Rough figures, taken from calculations and perturbed at random

approximate HSE06 run on sapphire (Al2O3), one C atom in place of a host Al atom paired with the Al vacancy at nearest-neighbour distance (remark: C_Al–v_Al(-3) may not be converged; C_Al–v_Al(-4) may not be converged) finished: transition level above valence band (-3/-4) = 6.47 eV